Machine-learning estimates, not calculations

surrogate HSE06 gives Pt on Ge's site next to interstitial H in germanium a defect-pair binding energy for Pt_Ge(0) + H_i(-1) → Pt_Ge–H_i(-1) of 1.47 eV. ML-estimated HSE06 predicts that substitutional tin on the silicon sublattice paired with interstitial manganese in diamond cubic Si (Fd-3m) has a binding energy (positive if they attract) (Sn_Si(0) + Mn_i(+2) → Sn_Si–Mn_i(+2)) of 0.1 eV. ML-HSE06 predicts that a nearest-neighbor pair of a Cu interstitial and Cu substituting for Si in α-quartz SiO2 has an association energy for Cu_Si(-3) + Cu_i(-1) → Cu_Si–Cu_i(-4) of 0 eV. ML-HSE06 predicts that interstitial Cu next to interstitial Ni in alpha-BeO has a binding energy of the +1 complex of 0.64 eV. surrogate HSE06 gives carbon substituting for oxygen paired with silicon in place of one tin atom in tetragonal rutile SnO2 a binding energy for E_F pinned at the valence band's top of 1.41 eV. ML-estimated HSE06 predicts that the Ca_Zn-Co_i pair in wurtzite ZnO (P63mc) has an equilibrium binding energy at mid-gap of 0.15 eV. ML-estimated HSE06 gives the Nb_Al-P_Al complex in theta-Al2O3 a charge-conserving binding energy for Nb_Al(0) + P_Al(-2) → Nb_Al–P_Al(-2) of 1.13 eV. ML-HSE06 gives the Y_Ga-V_P complex in zinc-blende GaP a binding energy associated with Y_Ga(0) + v_P(+1) → Y_Ga–v_P(+1) of 0.84 eV. estimated HSE06 predicts that B on the Hf sublattice and Sn substituting for Hf on neighbouring sites in baddeleyite-type HfO2 has a E_B (neutral) of 0.25 eV. ML-predicted HSE06 gives a complex of a Si atom occupying a N site and Y substituting for Al in wurtzite AlN a binding energy (attraction positive) for Si_N(+2) + Y_Al(0) → Si_N–Y_Al(+2) of 0.85 eV. ML-predicted HSE06 gives the Hf_Ga-Y_Ga complex in wurtzite GaN a Fermi-level-dependent binding energy at the conduction band's bottom of 0.07 eV. surrogate HSE06 gives Be on Si's site next to Zn on Si's site in zircon-type HfSiO4 a binding energy (positive if they attract) (Fermi level at the conduction band's bottom) of -1.35 eV. surrogate HSE06 gives P at a site normally held by As next to the H_i defect in zinc-blende GaAs a complex binding energy, P_As(0) + H_i(-1) → P_As–H_i(-1) of 0.38 eV. ML-HSE06 gives a single Ga atom replacing Y and Ca on the Y sublattice on neighbouring sites in bixbyite Y2O3 a binding energy for Ca_Y(-1) + Ga_Y(0) → Ca_Y–Ga_Y(-1) of 0.16 eV. ML-predicted HSE06 gives the nearest-neighbour configuration of one Sn atom in place of a host Mo atom and Ta occupying one Mo site in 2H-MoS2 a binding energy (positive if they attract) (Fermi level at the valence band's top) of -0.07 eV. ML-predicted HSE06 predicts that a single Li interstitial in the first coordination shell of the B_C substitutional defect in C (Fd-3m) has a pair binding energy at total charge 0 of 1.53 eV. estimated HSE06 gives F on the P site paired with O at a P site in zinc-blende InP a binding energy (positive if they attract) (between neutral defects) of 0.73 eV. ML-estimated HSE06 predicts that a C atom occupying a Si site paired with substitutional Sr on the Si sublattice in beta-Si3N4 has a binding energy (positive if they attract) (C_Si(0) + Sr_Si(-2) → C_Si–Sr_Si(-2)) of 1.38 eV. ML-HSE06 gives Ga occupying one Sc site as a nearest neighbour of Mo on the Sc sublattice in C-type Sc2O3 a binding energy (attraction positive) for Ga_Sc(0) + Mo_Sc(-1) → Ga_Sc–Mo_Sc(-1) of 0.25 eV. ML-HSE06 predicts that the Be_In-Se_O complex in bixbyite In2O3 (Ia-3) has a binding energy (positive if they attract) (Be_In(-1) + Se_O(+2) → Be_In–Se_O(+1)) of 2.25 eV. ML-predicted HSE06 predicts that a nearest-neighbor pair of a Be_i interstitial and nitrogen in place of one germanium atom in SiGe, ordered as zinc blende (the real alloy is random) has a binding energy of the pair in charge state +1 of 1.73 eV. ML-HSE06 predicts that the Li_i-Na_i complex in 4H-SiC has a binding energy when E_F lies at mid-gap of -0.16 eV. ML-estimated HSE06 predicts that F substituting for O paired with interstitial Li in β-Ga2O3 (C2/m) has a binding energy with the Fermi level at mid-gap of -0.39 eV. ML-predicted HSE06 gives P on La's site next to Si on La's site in hexagonal La2O3 (P-3m1) a binding energy (attraction positive) for P_La(-2) + Si_La(-1) → P_La–Si_La(-3) of 1.01 eV. surrogate HSE06 gives Ta on In's site next to interstitial Ga in crystalline InGaZnO4, with Ga and Zn ordered in rows a binding energy (positive if they attract) (Ta_In(+2) + Ga_i(+1) → Ta_In–Ga_i(+3)) of -0.59 eV. estimated HSE06 gives a vacant Al site beside Hf in place of one Al atom in zinc-blende AlAs a binding energy with the Fermi level at the conduction band's bottom of 1.2 eV. estimated HSE06 predicts that the Mn_Ge-Mn_i pair in alpha-quartz GeO2 has a pair binding energy (Mn_Ge(+1) + Mn_i(+2) → Mn_Ge–Mn_i(+3)) of -0.98 eV. ML-HSE06 predicts that a complex of lanthanum at a boron site and phosphorus on the boron site in hexagonal BN has a complex binding energy for total charge 0 of 1 eV. ML-estimated HSE06 predicts that a complex of C on the Zr sublattice and the Ag-on-Zr substitution at nearest-neighbour separation in m-ZrO2 has a binding energy (positive if they attract) (Ag_Zr(+1) + C_Zr(+2) → Ag_Zr–C_Zr(+3)) of 1.1 eV. ML-HSE06 gives a complex of beryllium replacing a titanium atom and a Li_i interstitial in anatase (TiO2) a binding energy evaluated at the conduction band's bottom of 0.78 eV. estimated HSE06 predicts that the Ga_Hf substitutional defect next to a single Mn atom replacing Hf in HfZrO4 (Pc) (an ordered alloy) has a binding energy for Ga_Hf(-1) + Mn_Hf(-1) → Ga_Hf–Mn_Hf(-2) of 0.03 eV. estimated HSE06 gives an interstitial Be atom adjacent to Ga at a site normally held by Sn in romarchite (SnO) a binding energy associated with Ga_Sn(-1) + Be_i(+2) → Ga_Sn–Be_i(+1) of 0.92 eV.